Machine-learning estimates, not calculations

Compound  Theory  Remark  Work of separation [J/m²]
tetragonal titanium diantimonide (112) with an orthorhombic chromium monoboride (021) overlayer  estimated r2SCAN+rVV10  -  3.8
calcium(111) on a boron nitride (110) (zinc blende type) substrate  estimated r2SCAN+rVV10  this method failed its lab check  1.5
hexagonal chromium antimonide (0001) with a monoclinic tantalum diantimonide (20-1) overlayer  estimated r2SCAN+rVV10  -  1.9
hexagonal nickel nitride (11-21) with a hexagonal manganese arsenide (10-10) overlayer  estimated r2SCAN+rVV10  -  2.3
beryllium(0001) on a Re-terminated rhenium diboride-type rhenium diboride (0001) substrate  estimated r2SCAN+rVV10  this method has passed no lab check, and failed one on pairs that react  5
Fm-3m Cu(110) on R-3m Ca2AsI(0001)  estimated r2SCAN+rVV10  this method failed a lab check: work of separation  0.4
tetragonal SrTiN2(001) with a cubic platinum(111) overlayer  estimated r2SCAN+rVV10  this method failed a lab check: work of separation  1.5
W(110) on Al-ended AlB2(0001) (aluminium diboride structure)  estimated r2SCAN+rVV10  this method has passed no lab check, and failed one on pairs that react  4.9
I4/mcm Fe2B(001) on Fm-3m TbTe(100)  estimated r2SCAN+rVV10  -  2.3
orthorhombic BaPdS2(110) with an orthorhombic Cu3Sn(001) overlayer  estimated r2SCAN+rVV10  this method failed a lab check: work of separation  0.9
scandium(0001) on an olivine-type beryllium aluminate (101) substrate  estimated r2SCAN+rVV10  this method failed a lab check: a work of adhesion's change between two substrates  2.3
cubic TaIr3(100) with a hexagonal rhenium(0001) overlayer  estimated r2SCAN+rVV10  -  5.9
P63/mmc Ti3Al(0001) on Pm-3m Pd3Sn(111)  estimated r2SCAN+rVV10  -  4.3
cubic K2Pt(110) with a cubic lead fluoride (110) overlayer  estimated r2SCAN+rVV10  -  0.7
cubic FeNi3(111) with a cubic lanthanum monosulfide (100) overlayer  estimated r2SCAN+rVV10  -  2.2
tetragonal Pd4Se(110) with a monoclinic molybdenum dioxide (10-1) overlayer  estimated r2SCAN+rVV10  -  1.6